These calculated values have been blurred a little, so none is exact.

Property: lowest energy found at a separation of 4.81 Å relative to the nearest-neighbor pair (charge state +3); system: substitutional F on the O site paired with substitutional W on the Hf site in ordered Hf₀.₅Zr₀.₅O₂ (#7, chemically ordered alloy); approximate r2SCAN value: about -0.05 eV.
Method: approximate r2SCAN; property: unrelaxed work of separation; structure: crystalline Ti on amorphous HfO2 with 2 O/nm² between them (remark: a learned potential made the glass); value: about 4.97 J m⁻².
If approximate r2SCAN is used for zinc substituted for aluminum or indium at the interface between In₀.₅Al₀.₅As and the InP(001) substrate (1.43×10¹⁴ cm⁻²), the resulting segregation energy from bulk In₀.₅Al₀.₅As is 0.0 eV.
Applied to a ZrS₃/phosphorene heterobilayer, approximate r²SCAN+rVV10 with HSE06 band edges gives the ΔE_c (ZrS₃ relative to phosphorene) as -0.10 eV.
In the approximate r2SCAN description of Mn migration by the vacancy mechanism in Ru (P63/mmc, hcp, on Ru's site, paired with a vacancy of Ru), the formation energy of a vacancy is about 3.4 eV.
Evaluating the impurity energy difference (Al₀.₂₅Ga₀.₇₅N bulk minus GaN bulk) for interstitial Cu at the Al₀.₂₅Ga₀.₇₅N/GaN(0001) interface (2.85×10¹⁴ cm⁻²) with approximate r2SCAN gives about -0.05 eV.
Checked the approximate HSE06 complex binding energy (> 0 is attractive) for neutral defects for substitutional F on the O site paired with substitutional Hf on the In site in IGZO (#10, chemically ordered alloy) and got 0.0 eV.
